crystal; method; remark; mean coordination of the cations
a-BTiNbOx (B:Ti:Nb = 53:36:11); ML-r2SCAN+rVV10; a learned potential made the glass; 4.21